Values estimated by a neural network for real and hypothetical materials (not simulated directly):

| Compound | Symmetry | System | Method | Remark | Result |
|---|---|---|---|---|---|
| Ni₂Zn₃Si | Fd-3m, #227 | neutral nickel vacancy, Ni-rich growth conditions | ML-r²SCAN | - | unrelaxed defect formation energy 1.6 eV |
| Ag2Se9 | P-1 | O on Se's site, in the growth that favours it most | ML-r2SCAN+rVV10 with HSE06 band edges | further charges may be stable | E_form at the VBM (q = 0) 1.1 eV |
| Ca₂ZnN₂ | I4/mmm, #139 | - | ML-r2SCAN+SOC | - | spin-splitting coefficient αVB 0.000 eV Å |
| PbTaO₄ | I4₁md, #109 | - | ML-r2SCAN+U | - | ω_max 794 cm^-1 |
| TlNbO3 | Fd-3m | - | ML-GGA-PBEsol | - | total infrared absorption intensity 12323 km/mol |
| Li₄Al₂Sn₃S₁₁ | R-3c, #167 | - | ML-DD-r2SCANH with spin-orbit coupling | - | energy by which the lowest direct gap exceeds the band gap with the DD-r2SCANH functional 0.02 eV |
| VCu₅AgBe₃ | P4mm, #99 | - | ML-r²SCAN | - | R(633 nm) 64 % |
| ZrMn3B4 | Pm | - | ML-r²SCAN | - | C13 93 GPa |
| Ni₉ZnGa₂ | P4/mmm, #123 | - | ML-r²SCAN | - | ε″ (interband, 2 eV) 22 |
| LaPt₁₁Ga | C2/m, #12 | - | ML-r²SCAN | - | λ × ρ0 14 ×10⁻¹⁶ Ω m² |
| Pu₁₈Bi₄Pb₈Se₂₉ | P2/c, #13 | - | ML-r2SCAN+rVV10 | - | inverse volume compressibility 52 GPa |
| Sr₃Zn₂Al | Pnma, #62 | - | ML-r²SCAN | - | width of the energy range where the principal components of Re ε differ in sign 0.00 eV |